Crystal  Method  Remark  Conduction band discontinuity ΔE_c (positive if higher in the second layer) [eV]
ZnSe0.6875S0.3125/GaAs heterojunction, coherently strained to (110)-oriented GaAs  ML-HSE06+SOC  this method failed a lab check  0.0
Ga0.6875In0.3125P/ZnSe heterojunction, coherently strained to (001)-oriented Si0.6875Ge0.3125  ML-HSE06+SOC  this method failed a lab check  -0.1
Ge0.6875Si0.3125/Ge heterojunction, coherently strained to (110)-oriented GaAs  ML-HSE06+SOC  this method failed a lab check  0.0
Al0.125Ga0.875As/Al0.1875Ga0.8125As on Ge(110)  ML-HSE06+SOC  this method failed a lab check  0.0